Surrogate-model predictions

polar orthorhombic HfO2, P_Hf substitution next to an extra, interstitial hydrogen atom by ML-HSE06 => binding energy (Fermi level at mid-gap) 0.61 eV
wurtzite GaN, Ge_Ga substitutional defect directly beside Ca on the Ga sublattice by ML-estimated HSE06 (remark: shallow levels aren't counted) => +1/0 level relative to the VBM 0.18 eV